Estimates for ideal, clean interfaces

Fm-3m CeO2(111) on R3m ZrCl2(0001) was studied in estimated r2SCAN+rVV10, where its separation work equals 0.3 J/m2.

NiAl (110)/C-terminated antiperovskite-type Ti3AlC (001) was studied in estimated r2SCAN+rVV10 (remark: this method has passed no lab check, and failed one on pairs that react), where its ideal work of separation (W_sep) equals 2.9 J/m2.

I4/mmm Pt2Si(100) on Fm-3m Rh(110) was studied in estimated r2SCAN+rVV10, where its separation work equals 3.6 J/m2.

Within estimated r2SCAN+rVV10, Zr (0001)/β-YF3-type YF3 (001) (remark: this method failed a lab check: a work of adhesion's change between two substrates) is found to have an ideal work of separation (W_sep) of 1.4 J/m2.

P213 PdGa(110) on Fm-3m Na2Se(110) was studied in estimated r2SCAN+rVV10 (remark: this method failed a lab check: work of separation), where its separation work equals 1 J/m2.

Cu3Au(111) on Ti-ended Ti3SiC2(0001) (312 MAX structure) was studied in estimated r2SCAN+rVV10 (remark: this method has passed no lab check, and failed one on pairs that react), where its ideal work of separation (W_sep) equals 4.1 J/m2.

the pyrochlore Bi2Ir2O7 (100)/monoclinic TaSb2 (20-1) interface was studied in estimated r2SCAN+rVV10, where its separation work equals 1.4 J/m2.

the monoclinic As2Te3 (001)/hexagonal LaSeF (0001) interface was studied in estimated r2SCAN+rVV10, where its separation work equals 0.5 J/m2.